# Values estimated by a neural network for possibly hypothetical materials

a-Al0.56B0.44O1.128N0.248 by ML-r²SCAN with HSE06's shift (remark: a learned potential made the glass; this method failed a lab check) -> predicted Eg (Tauc) 5.6 eV
Ba2H2S (P-3m1, #164) by ML-r²SCAN+rVV10 -> r2SCAN-BTE orientationally averaged lattice thermal conductivity at 300 K in the isotopically pure limit 5 W/(m K)
ZrAuGe (P-6m2), (10-12) surface by ML-DFT (PBEsol) -> surface energy per unit area 1.3 J m-2
β-AlGa0.75In0.25O3–β-AlGaO3 heterointerface on β-Al0.5Ga1.5O3(010) by an ML model of a dielectric-dependent hybrid + spin-orbit coupling (remark: this method failed a lab check) -> valence band lineup (β-AlIn0.25Ga0.75O3 measured from β-AlGaO3) -0.1 eV
Zn2Ga12HgSb12Te3 (Pmn21, #31) by ML-r²SCAN+rVV10 -> r2SCAN-BTE orientationally averaged lattice thermal conductivity at 300 K in the isotopically pure limit 4 W/(m K)
LiTa3O8 (P21/c) by ML-r2SCAN meta-GGA -> effective mass of electrons 2.5 mₑ
Sr3ZnGa3 (C2/m, #12) by ML-r2SCAN meta-GGA -> predicted band gap 0.0 eV
Nb57Ba8Si35 amorphous alloy (at.%) by ML-r²SCAN+rVV10 (remark: a learned potential made the glass) -> volumetric mass density 6.3 g/cm^3
amorphous Si43Al43Ti14 oxynitride with 20% N by an ML model of a learned potential -> volumetric mass density 2.8 g/cm^3
In0.9375Ga0.0625As/GaP0.9375Sb0.0625 on InAs(001) by ML-HSE06 + spin-orbit coupling (remark: this method failed a lab check) -> valence band lineup (In0.9375Ga0.0625As measured from GaP0.9375Sb0.0625) -0.2 eV
Sc3PO6 (10-11) (R-3, #148), from the bulk band edges by ML-r²SCAN+U -> E_vac − E_VBM 5.1 eV
LaIn2Bi2 (P63/mmc), (10-13) surface by ML-RPBE -> E_ads of HCOO (RPBE) -2.0 eV